Estimated by a model fitted to DFT

According to ML-predicted r2SCAN+rVV10, Fe<sub>3</sub>Si (110) [Fm-3m] covered by CaAg (001) [Cmcm] has a work of separation of 2.13 J/m².
At the ML-predicted r2SCAN+rVV10 level, VN (100) [Fm-3m] covered by HfSi (210) [Pnma] shows a work of separation of 2.04 J/m².
At the ML-predicted r2SCAN+rVV10 level, PbTe (111) [Fm-3m] covered by K<sub>2</sub>S (111) [Fm-3m] shows a work of separation of 0.55 J/m².
At the ML-predicted r2SCAN+rVV10 level, Pd (110) [Fm-3m] covered by Pd<sub>4</sub>Se (100) [P-42<sub>1</sub>c] shows a work of separation of 3.43 J/m².
At the ML-predicted r2SCAN+rVV10 level, Cu (111) [Fm-3m] covered by Ti<sub>9</sub>Se<sub>2</sub> (010) [Pbam] shows a work of separation of 2.33 J/m².
According to ML-predicted r2SCAN+rVV10, Au<sub>2</sub>O<sub>3</sub> (100) [Fdd2] covered by YCuS<sub>2</sub> (100) [Pnma] has a work of separation of 2.83 J/m².
According to ML-predicted r2SCAN+rVV10, SrAg<sub>5</sub> (0001) [P6/mmm] covered by ScNi<sub>2</sub> (110) [Fd-3m] has a work of separation of 2.6 J/m².
At the ML-predicted r2SCAN+rVV10 level, FeRh (100) [Pm-3m] covered by CoSi (111) [P2<sub>1</sub>3] shows a work of separation of 4.21 J/m².